Estimates for ideal, clean interfaces

Q: What does ML-r²SCAN+rVV10 give for the hexagonal ZnO(10-10)/orthorhombic Ca2Sn(001) interface?
A: The work of separation is 1.8 J/m².